Machine-learning estimates, not calculations

ML-predicted HSE06 gives Be on Hf's site next to Ca on Hf's site in monoclinic HfO2 (P21/c) a binding energy (positive if they attract) (Be_Hf(0) + Ca_Hf(0) → Be_Hf–Ca_Hf(0)) of 1.64 eV. ML-estimated HSE06 predicts that He_i diffusion in β-Si3N4 (P6_3/m) (charge state +2) has a migration barrier of 0.55 eV.